These calculated values have been blurred a little, so none is exact

| Formula | Case | Functional | Binding energy E_b (F_O^-1 + Ti_Al^-1 → (F_O–Ti_Al)^-2, positive = bound) [eV] |
|---|---|---|---|
| alpha-Al2O3 | F-Ti pair (FO–TiAl) | approximate DFT-HSE06 | 0.59 |